Estimated by a model fitted to DFT

ML-r2SCAN+rVV10 predicts that NiSb (0001) on a BaCu2O2 (100) substrate (remark: this method failed a lab check: work of separation) has a work per unit area to separate the interface into two free surfaces of 1.7 J m⁻².